glassy Te$_{0.75}$Ge$_{0.15}$Se$_{0.08}$Si$_{0.02}$ by ML-r²SCAN+rVV10 (remark: a learned potential made the glass) => density (d) 5.3 g/cm3